Machine-learning estimates for possibly hypothetical materials.

| Crystal | Space group | Case | Theory | Phonon thermal conductivity for a grain size of 100 nm [W m⁻¹ K⁻¹] |
|---|---|---|---|---|
| BaMgH4 | Cmc21 | at 300 K | ML-DFT (r2SCAN) | 2.01 |
| rubidium hydrogen sulfide | No. 11 | T = 300 K | ML-r²SCAN+rVV10 | 0.88 |
| SmKP2S7 | No. 14 | T = 300 K | ML-DFT (r2SCAN) | 0.49 |
| B6O3N4 | P31m | at 300 K | ML-DFT (r2SCAN) | 33.8 |
| ordered Sr0.25Ca0.75F2 | No. 221 | T = 300 K | ML-DFT (r2SCAN) | 4.4 |
| SrTbAgSe2S | Cmcm | at 300 K | ML-DFT (r2SCAN) | 1.23 |
| AgLaBa2F8 | No. 139 | T = 300 K | ML-DFT (r2SCAN) | 1.50 |
| Ag2CuOs3O8 | Cm | at 300 K | ML-DFT (r2SCAN) | 2.44 |
| MgSiTeO6 | No. 149 | T = 300 K | ML-DFT (r2SCAN) | 9.8 |
| CoAsO4 | No. 99 | T = 300 K | ML-r²SCAN+U | 23.3 |
| Ba2Si2Ni3Se4S5 | No. 164 | T = 300 K | ML-r²SCAN+rVV10 | 1.33 |
| Ba2Sn3TeS4 | P3m1 | at 300 K | ML-r²SCAN+rVV10 | 0.88 |
| Cu9Ta5Li6Te15Se2S3 | No. 2 | T = 300 K | ML-DFT (r2SCAN) | 1.14 |
| ScAuSi | F-43m | at 300 K | ML-DFT (r2SCAN) | 5.8 |
| TmWS4Br | P-1 | at 300 K | ML-DFT (r2SCAN) | 1.19 |
| TbRbS2 | No. 62 | T = 300 K | ML-DFT (r2SCAN) | 1.93 |
| Ba2TiNb3O6F5 | P21 | at 300 K | ML-DFT (r2SCAN) | 2.25 |
| Cs2P2S6 | No. 71 | T = 300 K | ML-r²SCAN+rVV10 | 0.70 |
| AcRhTeO6 | P-31c | at 300 K | ML-DFT (r2SCAN) | 5.8 |
| Zn2Si3O8 | No. 212 | T = 300 K | ML-DFT (r2SCAN) | 5.0 |
| SrZnCoP2O8 | No. 2 | T = 300 K | ML-r²SCAN+U | 1.82 |
| Mg4HfAs4 | P42/nmc | at 300 K | ML-r²SCAN+rVV10 | 1.94 |
| Sc5Ge3N | No. 186 | T = 300 K | ML-DFT (r2SCAN) | 3.12 |
| RuGe2 | No. 64 | T = 300 K | ML-DFT (r2SCAN) | 5.1 |
| Cs3YS3 | Pm | at 300 K | ML-r²SCAN+rVV10 | 0.45 |
| ordered ZnSn0.75Ge0.25AsP | No. 24 | T = 300 K | ML-DFT (r2SCAN) | 6.1 |
| Mn3NiO7 | No. 148 | T = 300 K | ML-r²SCAN+U | 15.9 |
| RbLuSe2 | No. 19 | T = 300 K | ML-DFT (r2SCAN) | 1.09 |
| Cu2Al4TeAsSe4 | No. 31 | T = 300 K | ML-DFT (r2SCAN) | 2.41 |
| PdZnO3 | No. 148 | T = 300 K | ML-DFT (r2SCAN) | 6.9 |
| In2HfO5 | P21/c | at 300 K | ML-DFT (r2SCAN) | 2.16 |
| BaAs2O4 | P42/mbc | at 300 K | ML-DFT (r2SCAN) | 1.55 |